{"compound": "ScNbO4", "space_group": "P2/c", "system": "Nb on Sc's site", "method": "ML-HSE06 hybrid DFT", "remark": "further charges may be stable", "(0/1-) defect level above the top of the valence band [eV]": 4.66}